Estimated by a model fitted to DFT

At the estimated HSE06 level, a P–La defect pair (P<sub>O</sub>–La<sub>Zr</sub>) in ordered Hf<sub>0.5</sub>Zr<sub>0.5</sub>O<sub>2</sub> (Pc, no. 7) (ordered alloy) (remark: shallow levels aren't counted) shows a transition level (6+/4+) above E<sub>v</sub> of 1.57 eV.